monoclinic PdTaSe₂ [Cm]; ML-HSE06; predicted band gap E_g: 0.0 eV
orthorhombic KNa₂LiH₄ [Cmcm]; ML-r2SCAN; static dielectric constant ε_0: 8
Rb2(SH)Br [P21/m], Br on Rb's site; ML-HSE06 (remark: further charges may be stable); trap level E_t − E_v (+1/0): 1.1 eV
hexagonal Sr₂NiZn₂(10-11) slab [P6₂22]; ML-r2SCAN; surface energy per unit area: 0.6 J m⁻²
monoclinic CsTlCo₂F₁₂ [P2₁/c]; ML-r2SCAN+U; hole effective mass: 24 m_e
URhGe [Pnma], (001) surface; ML-r2SCAN; DFT-r2SCAN NH₃ adsorption energy: -0.8 eV
Nb₃Sn on a β-Ga₂O₃(-201) substrate; ML-r2SCAN; interface energy: -0.7 J m⁻²
Ti-terminated 312 MAX-structured Ti₃SiC₂(0001) with a Hf(0001) overlayer; ML-r2SCAN+rVV10 (remark: this method failed a lab check); ideal work of separation (W_sep): 4.2 J m⁻²
rhombohedral Ta₂CrFe₃(01-18) slab [R-3m]; ML-r2SCAN; vacuum work function: 4.2 eV
orthorhombic CsNa₂BS₃ [Pmmn]; ML-r2SCAN+rVV10; hole effective mass: 1.6 m_e
tetragonal La₂PdAu₃Pt₄ [P-4m2]; ML-r2SCAN+rVV10; predicted band gap E_g: 0.0 eV
Ag(111) on Pd2Si(0001) (Fe2P structure); ML-r2SCAN+rVV10 (remark: this method failed a lab check); ideal work of separation (W_sep): 2.3 J m⁻²
triclinic C₂₆H₂₂At₂Sn₂O₄ [P-1]; ML-HSE06; predicted band gap E_g: 3.3 eV
cubic niobium [Im-3m], isolated Si solute atom; ML-r2SCAN; solution energy relative to the elemental solute: -1.1 eV
cubic V₄Mn₂N [Fd-3m], neutral Mn vacancy (Vac_{Mn}), Mn-rich growth conditions; ML-r2SCAN; E_form: 2.0 eV
Nb31VGe15B [Cm]; ML-PBEsol; heat of formation: -0.5 eV per atom
orthorhombic Au₂Be₁₃Te₁₄(210) slab [P222₁]; ML-r2SCAN+rVV10; surface energy per unit area: 0.5 J m⁻²
Mo₃P on a Ge(110) substrate; ML-r2SCAN; interface energy: 1.1 J m⁻²
melt-quenched amorphous La₁₉.₄Zr₁₇.₂O₆₃.₄; ML-r2SCAN with HSE06's shift (remark: a learned potential made the glass; this method failed a lab check); predicted optical band gap (Tauc): 5.2 eV
orthorhombic chlorotrifluorosilane(110) slab [Cmc2₁]; ML-r2SCAN+rVV10; ionisation energy: 8.9 eV
amorphous Si67La33 oxynitride with 5% N; ML-r2SCAN with HSE06's shift (remark: a learned potential made the glass; this method failed a lab check); predicted optical band gap (Tauc): 5.9 eV
Ba9In2Cu4Au3 [P3m1], Cu and In on each other's sites, charge: 0; ML-r2SCAN; energy cost of swapping two nearby atoms: 0.2 eV
double-layer InTeI; ML-r2SCAN+rVV10 (remark: this method failed a lab check); interfacial work of separation: 0.20 J m⁻²
triclinic Dy₂Cu(SO₄)₂(TeO₃)₂ [P-1]; ML-r2SCAN (remark: without LO-TO splitting); highest optical phonon frequency at Γ: 1190 cm-1